About these data: all values are estimated by a machine-learned model of the named method and are neither calculated nor measured. Some random noise has been added.

Evaluating the binding energy (separated minus paired, all defects neutral) for a defect pair in SiGe with a single As atom replacing Si next to a single Al interstitial with ML-predicted HSE06 gives about 0.2 eV.
When a single Ni interstitial trapped by the vacancy-centred P2V cluster in Ge (Fd-3m) is treated with ML-predicted HSE06, the incremental binding energy (separate cluster and interstitial minus the combined complex, all neutral) is 3.5 eV.
In the ML-predicted HSE06 description of Al at an interstitial site trapped by the dopant-decorated vacancy CV in Si (remark: all defects neutral), the stepwise interstitial binding energy is 6.4 eV.
According to ML-predicted HSE06, the binding energy (cost of moving the two defects far apart, all species neutral) for one C atom adsorbed on the sheet paired with a single B atom replacing Mo at nearest-neighbour distance in monolayer MoSe2 equals 3.0 eV.
We consider substitutional Zn on the Ge site next to Ag on the Ge sublattice in SiGe (remark: all defects neutral), for which the ML-predicted HSE06 defect-pair binding energy is 0.4 eV.
Our ML-predicted r2SCAN estimate of the solute segregation energy (energy with the dopant at its preferred interface site less that with it in the semiconductor) for a single Al atom replacing Si at the plane of contact between TaNi3 (relaxed from COD 1522612) and Si(001) (remark: an idealized interface) is -1.19 eV.
For the 1NN complex of the Au interstitial with the Sn_Si substitutional defect in 3C-SiC, the neutral complex binding energy expected from ML-predicted HSE06 is 0.1 eV.
We report the ML-predicted r2SCAN dopant segregation energy for interstitial Nb placed at the WSi2-on-SiGe(001) interface (remark: an idealized interface) as -2.4 eV.
Entry for Ga(010) deposited over 1.7 B atoms per square nanometre on rock salt-type VN(110) (remark: not checked against measurements): ML-predicted r2SCAN relaxed work of separation (cost per unit area of detaching the film, with the impurity on the more favourable face) = about 1.70 J/m2.
